orthorhombic ScAg<sub>3</sub>(010) surface (space group Pmmn) | ML-r2SCAN | surface energy γ: 1.23 J m⁻²
hexagonal ScTcGe(21-30) surface (space group P-62m) | ML-r2SCAN | surface energy γ: 1.95 J m⁻²
SnTa3O6 (space group R-3), (0001) surface | ML-r2SCAN | surface energy γ: 0.22 J m⁻²
tetragonal MgZr<sub>2</sub>Au(110) surface (space group P4mm) | ML-r2SCAN | surface energy γ: 1.44 J m⁻²